# Approximate values from a learned model for possibly hypothetical materials (not simulated directly)

With ML-r2SCAN+rVV10, we obtain for TiW (100) [Fd-3m] [bcc (100)] deposited on diiridium phosphide (111) [Fm-3m] a contact potential difference (CPD) of -1.2 eV.
With ML-r2SCAN+rVV10, we obtain for palladium monosilicide (011) [Pnma] deposited on Pd2B (110) [Pnnm] a contact potential difference (CPD) of 0.4 eV.
With ML-r2SCAN+rVV10, we obtain for yttrium dihydride (110) [Fm-3m] deposited on Y5Si3 (10-10) [P63/mcm], lattice match 4 a contact potential difference (CPD) of -1.3 eV.
Calculations on molybdenum dioxide (100) [P42/mnm] deposited on potassium (100) [Im-3m] with ML-r2SCAN+rVV10 yield a contact potential difference (CPD) of 3.5 eV.
With ML-r2SCAN+rVV10, we obtain for LaRh (001) [Cmcm] deposited on gold (111) [Fm-3m] a contact potential difference (CPD) of -2.1 eV.
Calculations on Pm-3m BaMoO3(110) on Pmn21 TaIrTe4(001) with ML-r2SCAN+rVV10 yield a contact potential difference (CPD) of -1.1 eV.
With ML-r2SCAN+rVV10, we obtain for P4/nmm PaAs2(001) on P63/mmc Ru(0001) a contact potential difference (CPD) of -0.5 eV.
With ML-r2SCAN+rVV10, we obtain for tantalum disulfide (0001) [P63/mmc] deposited on Pd7Se2 (001) [P21/c] a contact potential difference (CPD) of 1.2 eV.
Calculations on tungsten disilicide (001) [I4/mmm] deposited on ThIr5 (10-10) [P6/mmm] with ML-r2SCAN+rVV10 yield a contact potential difference (CPD) of -0.7 eV.
With ML-r2SCAN+rVV10, we obtain for Ni3Sn4 (001) [C2/m] deposited on NbIr (100) [P4/mmm], lattice match 3 a contact potential difference (CPD) of 0.0 eV.
Calculations on LaMg3 (110) [Fm-3m] deposited on chromium monoboride (010) [Cmcm], lattice match 2 with ML-r2SCAN+rVV10 yield a contact potential difference (CPD) of -0.8 eV.
With ML-r2SCAN+rVV10, we obtain for calcium (111) [Fm-3m] deposited on NdCd (111) [Pm-3m] a contact potential difference (CPD) of -0.2 eV.
Calculations on I4/mmm In(001) on Fm-3m PtIn2(110) with ML-r2SCAN+rVV10 yield a contact potential difference (CPD) of -0.4 eV.
With ML-r2SCAN+rVV10, we obtain for indium (101) [I4/mmm] deposited on MnIr (110) [P4/mmm] a contact potential difference (CPD) of -0.9 eV.
With ML-r2SCAN+rVV10, we obtain for magnesium (0001) [P63/mmc] deposited on yttrium disilicide (10-10) [P6/mmm] a contact potential difference (CPD) of -0.7 eV.
Calculations on Pm-3m ThRh3(100) on I4/mmm TiAl3(112) with ML-r2SCAN+rVV10 yield a contact potential difference (CPD) of 0.7 eV.